Machine-learning estimates, not calculations

NiS(112̄0) on a Pa(101) substrate by surrogate r2SCAN+rVV10 -> work of separation (WoS) 4.2 J m-2
P21/m TaSe3(001) on P-3m1 Pr2O2S(0001) by surrogate r2SCAN+rVV10 (remark: this method failed a lab check: work of separation) -> work of separation (WoS) 0.7 J m-2
HfB₂(101̄1) on a TlBr(110) substrate by surrogate r2SCAN+rVV10 (remark: this method failed a lab check: work of separation) -> work of separation (WoS) 1 J m-2
CrB(010) on a ScS(100) substrate by surrogate r2SCAN+rVV10 -> work of separation (WoS) 2.4 J m-2
Na(110) on a ThO₂(110) substrate by surrogate r2SCAN+rVV10 (remark: this method failed a lab check: a work of adhesion's change between two substrates) -> interfacial cleavage energy 0.5 J m-2
MoSi₂(001) on a Bi₂O₂Te(101) substrate by surrogate r2SCAN+rVV10 (remark: this method failed a lab check: work of separation) -> work of separation (WoS) 1.1 J m-2
SrSn(010) on an Au(111) substrate by surrogate r2SCAN+rVV10 -> work of separation (WoS) 1.6 J m-2
bcc W(110) on a TiS₃(101̄) substrate by surrogate r2SCAN+rVV10 (remark: this method failed a lab check: work of separation) -> work of separation (WoS) 3.2 J m-2
Fe₂B(001) on a Li(100) substrate by surrogate r2SCAN+rVV10 -> work of separation (WoS) 2.8 J m-2
Zr₃AlN(001) on a CaSnF₆(011̄2) substrate by surrogate r2SCAN+rVV10 (remark: this method failed a lab check: work of separation) -> work of separation (WoS) 3.4 J m-2
P6422 TaSi2(10-11) on P6/mmm ZrB2(10-11) by surrogate r2SCAN+rVV10 -> work of separation (WoS) 3.2 J m-2
Mo₂B(101) on a CoSi(100) substrate by surrogate r2SCAN+rVV10 -> work of separation (WoS) 4.4 J m-2